Estimated by a model fitted to DFT

germanium dioxide (GeO2) (P4_2/mnm, no. 136), diffusion of the Fe_Ge-V_Ge complex, rutile, q=0 / estimated HSE06 / migration barrier: 3.02 eV
zirconia (ZrO2) (P2_1/c, no. 14), interstitial C diffusion, monoclinic, q=0 / estimated HSE06 / migration barrier: 2.18 eV
titanium dioxide (TiO2) (I4_1/amd, no. 141), interstitial vanadium diffusion, anatase, q=+2 / ML-HSE06 / migration barrier: 1.26 eV
HfZrO4 (Pc), Fe migration by the interstitial mechanism, ordered ferroelectric, charge +3 / ML-estimated r2SCAN / migration barrier: 2.52 eV
lanthanum aluminate (LaAlO3) (R-3c, no. 167), interstitial Mn diffusion, rhombohedral, q=+1 / surrogate r2SCAN / migration barrier: 1.3 eV
gallium antimonide (GaSb) (F-43m, no. 216), diffusion of the Sc_Ga-V_Ga complex, zinc-blende, q=+1 / surrogate r2SCAN / migration barrier: 1.76 eV
silicon (Si) (Fd-3m, no. 227), diffusion of the Be_Si-V_Si complex, diamond-cubic, q=0 / ML-estimated HSE06 / migration barrier: 1.73 eV
SiO2 (P3221), P migration by the interstitial mechanism, α-quartz, charge +5 / ML-r2SCAN / migration barrier: 1.44 eV
MgO (Fm-3m), C migration by the interstitial mechanism, rock-salt, charge -2 / estimated HSE06 / migration barrier: 2.35 eV
germanium (Ge) (Fd-3m, no. 227), interstitial W diffusion, diamond-cubic, q=+2 / ML-HSE06 / migration barrier: 1.31 eV
yttrium oxyfluoride (YOF) (R-3m, no. 166), interstitial Au diffusion, rhombohedral, q=+1 / surrogate r2SCAN / migration barrier: 1.38 eV
silicon nitride (Si3N4) (P6_3/m, no. 176), diffusion of the Ga_N-V_N complex, β-phase, q=+1 / ML-predicted r2SCAN / migration barrier: 4.18 eV
GaP (F-43m), Ge migration by the interstitial mechanism, zinc-blende, charge +2 / ML-predicted HSE06 / migration barrier: 1.46 eV
indium phosphide (InP) (F-43m, no. 216), diffusion of the Re_In-V_In complex, zinc-blende, q=-3 / estimated r2SCAN / migration barrier: 2.02 eV
HfO2 (Pca21), Ru migration by the interstitial mechanism, polar orthorhombic, charge +3 / ML-HSE06 / migration barrier: 3.36 eV
cobalt disilicide (CoSi2) (Fm-3m, no. 225), diffusion of the W_Si-V_Si complex, fluorite-type / estimated r2SCAN / migration barrier: 2.35 eV
GaN (P63mc), F migration by the interstitial mechanism, wurtzite, charge +1 / ML-predicted r2SCAN / migration barrier: 1.82 eV
yttrium oxide (Y2O3) (Ia-3, no. 206), interstitial Co diffusion, bixbyite, q=+2 / ML-r2SCAN / migration barrier: 1.14 eV
zinc oxide (ZnO) (P6_3mc, no. 186), diffusion of the N_O-V_O complex, wurtzite, q=-1 / surrogate r2SCAN / migration barrier: 2.77 eV
scandium oxide (Sc2O3) (Ia-3, no. 206), interstitial Ta diffusion, bixbyite, q=+5 / surrogate HSE06 / migration barrier: 2.31 eV
SiC (P63mc), In migration by the interstitial mechanism, 4H, charge +3 / ML-r2SCAN / migration barrier: 2.71 eV
SiGe (F-43m), B migration by the interstitial mechanism, ordered zinc-blende, charge +3 / surrogate r2SCAN / migration barrier: 0.61 eV
carbon (C) (Fd-3m, no. 227), interstitial Ti diffusion, diamond-cubic, q=+2 / ML-predicted r2SCAN / migration barrier: 1.83 eV
tin monoxide (SnO) (P4/nmm, no. 129), interstitial Ta diffusion, tetragonal, q=+2 / ML-r2SCAN / migration barrier: 0.95 eV